Approximate values: calculated results with some random noise added.

The approximate r²SCAN result for the monovacancy formation energy of Ti migration by the vacancy mechanism in Au (Fm-3m, fcc, on Au's site, paired with a vacancy of Au) is about 0.3 eV.
Modelling the Y_Zr-F_O associate in ZrSiO₄ (I4₁/amd) with approximate HSE, one finds that the trap level E_t − E_v (1+/0) is about 0.2 eV.
Approximate r²SCAN (Ansatz, on VASP's structure, k points: 4) predicts the E_seg relative to the bulk for the As impurity occupying Si site 3 in the amorphous Y₀.₃₃Si₀.₆₇ contact film on Si (sample 4, neighbouring atoms: 3 Y and 3 Si) to be -1.2 eV.
The metastable trap level E_t − E_v (0/1−) obtained with approximate r²SCAN for the Fᵢ-S_O associate in monoclinic HfO₂ (P2₁/c) (remark: S_O–F_i can rearrange into a lower defect) is about 1.86 eV.
With the approximate r²SCAN functional, the unrelaxed W_sep for crystalline Rh on amorphous ZrO2 with 7 O/nm² between them (remark: a learned potential made the glass) works out to about 1.55 J/m^2.
For In substituting for Ge or Si at the Si/Si₀.₇₅Ge₀.₂₅(001) interface (1.66×10¹⁴ per cm²) (remark: the alloy is an ordered stand-in), the E(solute in Si) − E(solute in Si₀.₇₅Ge₀.₂₅) at the approximate r²SCAN level of theory is about 0.2 eV.
For reference, the approximate HSE migration barrier within the (0 0 1) plane for argon interstitial migration in wurtzite GaN (P6₃mc, neutral) is 1.28 eV.
For the MoₓW₁₋ₓTe₂ (x = 0.5)/WSSe vdW heterojunction, the approximate r²SCAN+rVV10 with HSE06 band edges conduction band offset of the top layer with respect to the bottom layer is -0.34 eV.
System: Sn in place of Ge or Si at the interface of Si0.75Ge0.25 on Si(110) (1.19×10¹⁴ per cm²) (remark: the alloy is an ordered stand-in); functional: approximate r²SCAN; impurity energy on the Si sublattice in the first atomic plane of Si₀.₇₅Ge₀.₂₅, referenced to the principal interfacial site: about 0.0 eV.
Checked the approximate HSE migration barrier within the (0 0 1) plane for vacancy-assisted diffusion of substitutional calcium on beryllium sites in wurtzite BeO (P6₃mc, -2 charge state) and got about 2.0 eV.
Approximate r²SCAN predicts the impurity-vacancy binding energy (positive for attraction) for vacancy-assisted diffusion of substitutional manganese on nickel sites in fcc Ni (Fm3̄m) to be 0.04 eV.
We consider R-3m KErS2(10-14) on Pnma SrCaSn(001) (remark: 4f levels left out), for which the approximate r²SCAN+rVV10 with HSE06 band edges valence band offset of the film with respect to the substrate is -2.25 eV.
As for the V_O-S_O associate in beta-Ga₂O₃, the binding energy E_b for neutral defects (positive if bound) with approximate HSE comes out at -0.10 eV.
At the approximate r²SCAN with HSE06 band edges level, the n-type Schottky barrier for InAlAs₂(001) contacted by Pd (remark: this method failed a lab check: a barrier's change between two contacts on one III–V crystal; this method failed a lab check: a barrier's change between two nitrides or other such compounds on Si or Ge) is 0.02 eV.
The value we adopt for the approximate r²SCAN partition energy E_part (in In₀.₂₅Ga₀.₇₅As − in GaAs) of In₀.₂₅Ga₀.₇₅As on GaAs(001) with H incorporated interstitially at the interface (1.56×10¹⁴ per cm²) is about -0.16 eV.
Modelling the Hᵢ-F_O associate in alpha-quartz SiO₂ with approximate HSE, one finds that the metastable trap depth E_c − E_t (1+/0) is about 6.36 eV.
If approximate r²SCAN+rVV10 with HSE06 band edges is used for Y₂SiO₅(101̄) deposited on AgScO₂(011̄2), the resulting valence band offset of the film with respect to the substrate is -1.49 eV.
